Estimates for ideal, clean interfaces

{"compound": "P63/mmc Be(10-11) on Fd-3m LaMg2(110)", "method": "ML-r²SCAN+rVV10", "work of separation [J/m²]": 2.23}
{"compound": "Fm-3m Al(110) on I4/mcm W5Si3(110)", "method": "ML-r²SCAN+rVV10", "work of separation [J/m²]": 3.31}
{"compound": "Cd (0001) (P6₃/mmc)/RbCaF₃ (100) (Pm-3m)", "method": "ML-r²SCAN+rVV10", "remark": "this method failed a lab check: work of separation", "work of separation [J/m²]": 0.32}
{"compound": "LaZn (100) (Pm-3m)/ScB₂ (0001) (P6/mmm)", "method": "ML-r²SCAN+rVV10", "work of separation [J/m²]": 4.48}
{"compound": "Pd₇Se₄ (110) (P2₁2₁2)/TiSe₂ (0001) (P-3m1)", "method": "ML-r²SCAN+rVV10", "work of separation [J/m²]": 0.87}
{"compound": "HfB₂ (10-11) (P6/mmm)/NbRu (101) (P4/mmm)", "method": "ML-r²SCAN+rVV10", "work of separation [J/m²]": 5.22}
{"compound": "CoSn (10-10) (P6/mmm)/Cu (111) (Fm-3m)", "method": "ML-r²SCAN+rVV10", "work of separation [J/m²]": 2.73}
{"compound": "LaB₆ (111) (Pm-3m)/TmTl (111) (Pm-3m)", "method": "ML-r²SCAN+rVV10", "work of separation [J/m²]": 1.84}
{"compound": "Fm-3m Mg2Si(111) on P63/mmc Na3As(0001)", "method": "ML-r²SCAN+rVV10", "work of separation [J/m²]": 0.66}
{"compound": "Sr₂Si (001) (Pnma)/ZnO (11-20) (P6₃mc)", "method": "ML-r²SCAN+rVV10", "work of separation [J/m²]": 1.43}
{"compound": "MgSiAs₂ (001) (I-42d)/AlGaAs₂ (001) (P-4m2) [zincblende (100)]", "method": "ML-r²SCAN+rVV10", "work of separation [J/m²]": 1.47}
{"compound": "Ag₃Sn (001) (Pmmn)/ScPO₄ (110) (I4₁/amd)", "method": "ML-r²SCAN+rVV10", "remark": "this method failed a lab check: work of separation", "work of separation [J/m²]": 0.38}
{"compound": "PdGa (100) (P2₁3)/Ta₂Te₃ (20-1) (C2/m)", "method": "ML-r²SCAN+rVV10", "work of separation [J/m²]": 0.83}
{"compound": "Fe₃Al (111) (Fm-3m)/Nb₃Se₄ (10-10) (P6₃/m)", "method": "ML-r²SCAN+rVV10", "work of separation [J/m²]": 2.16}
{"compound": "TaSe₃ (10-2) (P2₁/m)/Co (110) (Fm-3m)", "method": "ML-r²SCAN+rVV10", "work of separation [J/m²]": 2.12}
{"compound": "Cmcm Y3Ge4(001) on P-3m1 TiSe2(0001)", "method": "ML-r²SCAN+rVV10", "work of separation [J/m²]": 1.2}